Estimates, from a fitted model

Columns: ML-estimated lattice parameter c [ångströms]; ML-estimated Young's modulus [gigapascals]
La4Si2Te3O7 (I41/amd): 12.5 106
Sr0.2Ca0.8Fe2As2 (I4/mmm): 12.6 77
AlTaTiC (P63/mmc): 14.1 297
MoSnF6 (R-3): 15.2 23.6
PrGa8Ge3.43Co1.57 (P4/mmm): 9.2 117
Ta9Sr8.4Ca3.6O20F29 (I4/m): 11.4 109
RhCoBa3O6 (R-3c): 11.5 112
Ru2Cr2Li2Ba6O17 (P63/mmc): 17.6 111
V12Mg2P7 (P-6): 3.56 233
Cu2S0.78Se3.22SnZn (I-4): 11.2 68
Fe2YBrO4 (P4/mmm): 9.9 104
Eu3WO6Br3 (P63/m): 6.8 92
Co3S16Zr4 (P4/mmm): 7.2 72
CoAsW (P4/nmm): 4.57 226
Ca3TiSn2O9 (P-3m1): 8.9 233
Cl2O5 (P63/mmc): 7.0 18.4
FeZn2Sr2As2O2 (I4/mmm): 22.6 103
Ir2Sm3 (R-3): 12.6 69
PtY2SrO5 (P4/mbm): 5.8 172
Ba3Yb2Br2O5 (I4/mmm): 18.9 83
Cd4Cl6O (P63mc): 8.9 33.5
Bi0.9Sb1.1YO4Br (P4/mmm): 9.5 93
In2Ca4Te2O5 (P4/mbm): 12.5 86
K0.91Sr0.09Fe2As2 (I4/mmm): 14.7 60
Sc5Ge3 (I4/mcm): 6.4 162
CuInN (P6mm): 9.8 122
CoNd2SrS5 (I4/mcm): 12.2 88
LaFe1.64Ni0.36Si2 (I4/mmm): 11.1 180
NiCrRbF6 (P42/mnm): 8.0 76
AuInBa (P63mc): 6.0 49.7
CoBiAsO (P4/nmm): 12.1 85
YRh0.4Co4.6 (P6/mmm): 4.89 155